{"compound": "Sr4AlNbO8", "space_group": "Cmmm", "system": "neutral V_O center, O-rich conditions", "method": "ML-r²SCAN", "formation energy [eV]": 6.3}
{"compound": "Dy4ZnFe4Ir3", "space_group": "P2/m", "system": "neutral Fe vacancy, Fe-rich", "method": "ML-r²SCAN", "formation energy [eV]": 1.3}
{"compound": "Zn9Sc2N8", "space_group": "P63/mmc", "system": "neutral V_N center, N-rich conditions", "method": "ML-r²SCAN", "formation energy [eV]": 0.3}
{"compound": "As7PtAu22", "space_group": "P4/mmm", "system": "neutral Au vacancy, Au-rich", "method": "ML-r²SCAN", "formation energy [eV]": 0.1}
{"compound": "ScGe5", "space_group": "Cmmm", "system": "neutral V_Sc center, Sc-rich conditions", "method": "ML-r²SCAN", "formation energy [eV]": 2.6}
{"compound": "LiSmMgSe3", "space_group": "P63mc", "system": "neutral V_Mg center, Mg-rich conditions", "method": "ML-r²SCAN+rVV10", "formation energy [eV]": 5.1}
{"compound": "Ag2Cr2HfSe6", "space_group": "P-31m", "system": "neutral V_Ag center, Ag-rich conditions", "method": "ML-r²SCAN", "formation energy [eV]": 0.1}
{"compound": "BiSi3", "space_group": "P-4m2", "system": "neutral V_Bi center, Bi-rich conditions", "method": "ML-r²SCAN", "formation energy [eV]": 1.5}
{"compound": "HoPdIr", "space_group": "Pnma", "system": "neutral V_Pd center, Pd-rich conditions", "method": "ML-r²SCAN", "formation energy [eV]": 1.5}
{"compound": "ClHf4C3", "space_group": "P63/mmc", "system": "neutral C vacancy, C-rich", "method": "ML-r²SCAN", "formation energy [eV]": 2.4}
{"compound": "LuCu3O4", "space_group": "Pm-3n", "system": "neutral O vacancy, O-rich", "method": "ML-r²SCAN+U", "formation energy [eV]": 2.8}
{"compound": "NaHf6N7", "space_group": "R3", "system": "neutral V_Na center, Na-rich conditions", "method": "ML-r²SCAN", "formation energy [eV]": 0.7}
{"compound": "CdHf2O5", "space_group": "Cmcm", "system": "neutral O vacancy, O-rich", "method": "ML-r²SCAN", "formation energy [eV]": 4.8}
{"compound": "zirconium trisulfide", "space_group": "P21/m", "system": "neutral V_Zr center, Zr-rich conditions", "method": "ML-r²SCAN+rVV10", "formation energy [eV]": 8.2}
{"compound": "RhPt2B", "space_group": "Cm", "system": "neutral Rh vacancy, Rh-rich", "method": "ML-r²SCAN", "formation energy [eV]": 1.2}
{"compound": "La2CoS", "space_group": "Cmcm", "system": "neutral V_S center, S-rich conditions", "method": "ML-r²SCAN+rVV10", "formation energy [eV]": 5.1}
{"compound": "C19H16ClRh", "space_group": "C2", "system": "neutral Cl vacancy, Cl-rich", "method": "ML-r²SCAN+rVV10", "formation energy [eV]": 2.9}
{"compound": "VSiF6", "space_group": "R-3", "system": "neutral Vac_V center, V-rich conditions", "method": "ML-r²SCAN+U", "formation energy [eV]": 3.6}
{"compound": "Ca5MnO6", "space_group": "C2/m", "system": "neutral V_O center, O-rich conditions", "method": "ML-r²SCAN+U", "formation energy [eV]": 6.9}
{"compound": "Sr3Ni2Pt2Te4", "space_group": "Immm", "system": "neutral V_Ni center, Ni-rich conditions", "method": "ML-r²SCAN", "formation energy [eV]": -0.1}
{"compound": "PrNbIn4", "space_group": "Cmcm", "system": "neutral Nb vacancy, Nb-rich", "method": "ML-r²SCAN", "formation energy [eV]": 0.8}
{"compound": "NaErW2O8", "space_group": "C2/c", "system": "neutral V_O center, O-rich conditions", "method": "ML-r²SCAN", "formation energy [eV]": 5.4}
{"compound": "La4AgHg3", "space_group": "Im-3m", "system": "neutral Hg vacancy, Hg-rich", "method": "ML-r²SCAN", "formation energy [eV]": 1.5}
{"compound": "Cd2GeTe4", "space_group": "I-4", "system": "neutral V_Te center, Te-rich conditions", "method": "ML-r²SCAN+rVV10", "formation energy [eV]": 1.7}
{"compound": "Hf4Sn2ThN", "space_group": "P-3m1", "system": "neutral V_N center, N-rich conditions", "method": "ML-r²SCAN", "formation energy [eV]": 4.0}
{"compound": "face-centered cubic palladium", "system": "neutral V_Pd center, Pd-rich conditions", "method": "ML-r²SCAN", "formation energy [eV]": 1.2}
{"compound": "In3CrS6", "space_group": "P21/m", "system": "neutral S vacancy, S-rich", "method": "ML-r²SCAN+rVV10", "formation energy [eV]": 1.9}
{"compound": "MgBeAlNbN4", "space_group": "Pc", "system": "neutral V_N center, N-rich conditions", "method": "ML-r²SCAN", "formation energy [eV]": 4.3}
{"compound": "Al4Ga4Ni3Pd3", "space_group": "Immm", "system": "neutral Ga vacancy, Ga-rich", "method": "ML-r²SCAN", "formation energy [eV]": 0.8}
{"compound": "Sc2S3", "space_group": "Pnma", "system": "neutral S vacancy, S-rich", "method": "ML-r²SCAN", "formation energy [eV]": 3.0}
{"compound": "Sr9TiNbIn2Pt6", "space_group": "P4/mmm", "system": "neutral V_Nb center, Nb-rich conditions", "method": "ML-r²SCAN", "formation energy [eV]": 0.0}
{"compound": "Fe3Ni7Pd3Pt2", "space_group": "P4/m", "system": "neutral V_Ni center, Ni-rich conditions", "method": "ML-r²SCAN", "formation energy [eV]": 1.4}